| compound | symmetry | method | remark | result |
|---|---|---|---|---|
| tetragonal SrMoO$_4$(101)/chalcopyrite CuBS$_2$(103) | - | ML-r2SCAN+rVV10 | this method failed a lab check | work of separation 0.64 J m⁻² |
| CuHgTeBr | No. 33 | ML-r2SCAN+rVV10 | - | bulk modulus B 31.4 GPa |
| NiAs-type titanium(II) sulfide | - | ML-r2SCAN+rVV10 | - | bulk modulus B 137 GPa |
| amorphous Y49Si45B6 oxide | - | ML-r²SCAN | a learned potential made the glass | ε$_s$ 10.7 |